ML estimates for known or invented materials

[ML-r2SCAN+rVV10] CsLiSrCl4 [P21/m], at 300 K: isotopically pure lattice thermal conductivity = 0.63 W/(m K)
[ML-HSE06 + spin-orbit coupling] junction between Ga0.75In0.25As and Al0.4375In0.5625P (substrate: In0.125Ga0.875As(001)) (remark: this method failed a lab check): electron barrier from the first layer into the second = 0.51 eV
[ML-r2SCAN] tetragonal Cu2InBTe4 [I-4], temp. 300 K: isotopically pure lattice thermal conductivity = 5.8 W/(m K)
[an ML model of the study of adsorption in HSE06 (starting from r2SCAN+rVV10's structures)] monoclinic Cs3Nb6OBr17 (100) surface [C2/c]: adsorption energy of H by HSE06 = 0.34 eV
[ML-r2SCAN] tetragonal SrIrN [I4/mmm]: bulk modulus = 105 GPa
[ML-r2SCAN+rVV10 with HSE06 band edges] ZrNCl monolayer contacted by TaN(100) (remark: this method failed a lab check): electron barrier = -0.20 eV
[ML-r2SCAN] tetragonal Co2IrPt2 [P422]: bulk modulus = 251 GPa
[ML-r2SCANh] Ac4Ti3O12 [P21/c]: formation energy = -3.67 eV/atom